Approximate values: calculated results with some random noise added.

When the Ga–vacancy complex (Ga_In–V_In) in bixbyite indium oxide (Ia-3) is treated with approximate DFT (r2SCAN), the metastable (-1/-2) thermodynamic transition level above the valence band edge is 1.73 eV.
For N on Te's site next to N on Te's site in ZnTe (F-43m) (remark: the host may rearrange around N_Te–N_Te(+2)), the metastable (+2/+1) thermodynamic transition level above the valence band edge expected from approximate hybrid DFT (HSE06) is 0.95 eV.
Checked the approximate hybrid DFT (HSE06) metastable (-2/-3) thermodynamic transition level above the valence band edge for the F–vacancy complex (F_O–V_Hf) in monoclinic hafnium oxide and got 1.8 eV.
The metastable (-1/-2) thermodynamic transition level above the valence band edge obtained with approximate hybrid DFT (HSE06) for the P–F complex (P_Si–F_i) in quartz (silica) (P3221) (remark: the host may rearrange around P_Si–F_i(-2)) is 5.62 eV.
Checked the approximate hybrid DFT (HSE06) metastable (+2/+1) thermodynamic transition level above the valence band edge for the As–vacancy complex (As_N–V_N) in gallium nitride and got 0.86 eV.
Within approximate hybrid DFT (HSE06), the metastable (+1/0) thermodynamic transition level above the valence band edge for Hf on Si's site next to P on Si's site in beta-Si3N4 (P63/m) comes to about 3.74 eV.
Approximate DFT (r2SCAN) metastable (0/-1) thermodynamic transition level above the valence band edge for F on O's site next to a vacancy of Si in ZrSiO4 (I41/amd) (remark: F_O–v_Si can rearrange into a lower defect): 1.89 eV.
Next is the N–Zr complex (N_O–Zr_Al) in sapphire (alumina), where approximate DFT (r2SCAN) puts the metastable (+3/+2) thermodynamic transition level above the valence band edge at about -0.52 eV.
For the Al–Al complex (Al_Zr–Al_Zr) in ordered Hf0.5Zr0.5O2 (Pc, ordered alloy), the approximate hybrid DFT (HSE06) metastable (-1/-2) thermodynamic transition level above the valence band edge is 1.5 eV.
